Surrogate-model predictions

When Mn_{i} diffusion in 4H-carborundum (#186) (q=+1) is calculated with estimated DFT (r2SCAN), the migration barrier is 3.27 eV.